Machine-learning estimates, not calculations

{"compound": "α-Al2O3", "system": "Nb on the Al sublattice immediately neighbouring Hf on the Al sublattice", "method": "ML-HSE06", "remark": "shallow levels aren't counted", "distance of the +2/+1 level below the conduction band [eV]": 3.97}
{"compound": "beta-Ga2O3", "space_group": "C2/m", "system": "complex of Sc at a Ga site and a Li interstitial", "method": "ML-HSE06", "complex binding energy with E_F at the host's own trapped hole's level [eV]": 0.06}
{"compound": "CdTe", "system": "+3 state of P_int, zinc-blende", "method": "ML-r2SCAN", "long-range migration barrier [eV]": 0.96}
{"compound": "monoclinic HfO2", "system": "one H atom in an interstitial position in the first coordination shell of a single As atom replacing O", "method": "estimated HSE06", "binding energy for all-neutral constituents [eV]": 4.01}
{"compound": "4H-SiC", "system": "Mg on Si's site next to interstitial F", "method": "ML-HSE06", "binding energy (positive if they attract) (Mg_Si(-2) + F_i(-1) → Mg_Si–F_i(-3)) [eV]": -0.52}
{"compound": "sinoite (Si2N2O)", "system": "I on N's site next to interstitial F", "method": "ML-estimated HSE06", "fixed-charge binding energy (q = +1) [eV]": 2.62}
{"compound": "2H-AlN", "system": "substitutional Te on the N sublattice beside Ga on the N site", "method": "ML-estimated HSE06", "neutral binding energy [eV]": 2.73}
{"compound": "monoclinic ZrO2", "system": "nearest-neighbor pair of Zr at an O site and Si at a Zr site", "method": "ML-HSE06", "remark": "shallow levels aren't counted", "location of ε(-1/-2) above the valence band edge [eV]": 4.77}
{"compound": "C", "space_group": "Fd-3m", "system": "nearest-neighbor pair of interstitial Cu and a P_C substitution", "method": "ML-predicted HSE06", "remark": "shallow levels aren't counted", "transition level above valence band (+2/+1) [eV]": 1.96}
{"compound": "cubic scandium oxide", "system": "interstitial vanadium atom complexed with an O monovacancy", "method": "ML-HSE06", "pairing energy for V_{O}^0 + vanadium_{i}^0 → (V_{O}-vanadium_{i})^0 (positive means attraction) [eV]": 1.2}
{"compound": "hexagonal GaN", "system": "Cd on the Ga site next to an interstitial vanadium atom", "method": "surrogate HSE06", "E_bind (positive if bound) for Fermi level at the conduction band minimum [eV]": 0.67}
{"compound": "zincblende indium phosphide", "space_group": "No. 216", "system": "defect pair of vanadium in an interstitial position and a N dopant on a P site", "method": "surrogate HSE", "remark": "shallow levels aren't counted", "(+3/+2) thermodynamic transition level above the valence band edge [eV]": 0.31}
{"compound": "Hf0.5Zr0.5O2 in hafnia's polar orthorhombic form, with Hf and Zr in alternate (001) planes", "system": "Li-on-Zr substitution and the Sb-on-Zr substitution side by side", "method": "estimated HSE06", "binding energy (Fermi level at mid-gap) [eV]": 0.71}
{"compound": "cubic GaAs", "system": "nearest-neighbour configuration of Zn occupying one Ga site and the C interstitial", "method": "ML-HSE06", "fixed-charge binding energy for Zn_Ga(-1) + C_i(+2) → Zn_Ga–C_i(+1) [eV]": 1.04}
{"compound": "rhombohedral LaAlO3", "system": "one Sn atom in place of a host La atom adjacent to Al on the O sublattice", "method": "ML-predicted HSE06", "remark": "shallow levels aren't counted", "+4/+2 level, VBM-referenced [eV]": 2.87}
{"compound": "SrTiO3", "system": "diffusing Ge interstitials in the +2 charge state, tetragonal", "method": "ML-predicted r2SCAN", "diffusion barrier [eV]": 1}
{"compound": "α-quartz SiO2", "system": "P on the O sublattice immediately neighbouring Sc occupying one Si site", "method": "ML-estimated HSE06", "complex binding energy, P_O(0) + Sc_Si(-1) → P_O–Sc_Si(-1) [eV]": 0.47}
{"compound": "cubic CaF2", "system": "V_Ca defect paired with Al occupying one Ca site at nearest-neighbour distance", "method": "ML-estimated HSE06", "pair binding energy for a Fermi level at mid-gap [eV]": 1.09}
{"compound": "2H-MoS2", "space_group": "P63/mmc", "system": "complex of substitutional F on the S site and a single Al atom replacing Mo at nearest-neighbour separation", "method": "surrogate HSE06", "remark": "shallow levels aren't counted", "charge transition level (0/-1) below the conduction band minimum [eV]": 1.44}
{"compound": "rutile SnO2", "system": "In on Sn's site next to interstitial Na", "method": "ML-HSE06", "binding energy at E_F = the conduction band's bottom [eV]": 0.59}
{"compound": "YOF", "space_group": "R-3m", "system": "manganese migration by the interstitial mechanism, rhombohedral, charge 0", "method": "surrogate r2SCAN", "activation energy for migration [eV]": 1.92}
{"compound": "anatase TiO2", "system": "Ni at a site normally held by Ti next to substitutional N on the O site", "method": "ML-HSE06", "binding energy of the pair in charge state +5 [eV]": 1.9}
{"compound": "wurtzite ZnO", "system": "C_O-Ti_Zn complex", "method": "ML-HSE06", "remark": "shallow levels aren't counted", "transition level above valence band (+4/+2) [eV]": 0}
{"compound": "rock-salt MgO", "system": "nearest-neighbor pair of a Cu interstitial and F replacing an O atom", "method": "surrogate HSE06", "binding energy associated with F_O(+1) + Cu_i(-1) → F_O–Cu_i(0) [eV]": 1.29}
{"compound": "zinc-blende ZnSe", "system": "I on the Se site paired with a Se vacancy with charge -1", "method": "surrogate r2SCAN", "kinetic barrier to long-range diffusion [eV]": 2.6}
{"compound": "litharge-type SnO", "system": "interstitial W atom in the +2 charge state", "method": "estimated r2SCAN", "activation energy for migration [eV]": 1.13}
{"compound": "wurtzite BeO", "space_group": "P63mc", "system": "complex of a Br atom occupying an O site and a missing O atom", "method": "ML-predicted HSE06", "binding energy of the pair in charge state -1 [eV]": 2.3}
{"compound": "2H-WSe2", "system": "single Re atom replacing W in the first coordination shell of Re occupying one W site", "method": "ML-predicted HSE06", "binding energy at E_F = the conduction band's bottom [eV]": 0.39}
{"compound": "zinc-blende GaP", "system": "+3 state of P-site N with an adjacent P vacancy", "method": "ML-predicted HSE06", "migration energy [eV]": 2.32}
{"compound": "Ni", "system": "Y_Ni bound to a nearest-neighbour Ni vacancy, fcc", "method": "ML-r2SCAN", "diffusion barrier [eV]": 1.56}
{"compound": "SiGe, ordered as zinc blende (the real alloy is random)", "system": "interstitial Cr next to interstitial O", "method": "ML-HSE06", "binding energy (positive if they attract) (Fermi level at mid-gap) [eV]": 0.5}
{"compound": "β-Si3N4", "system": "1NN complex of substitutional Ca on the Si site with the Si_N substitutional defect", "method": "ML-estimated HSE06", "binding energy, neutral complex from neutral partners [eV]": 5.31}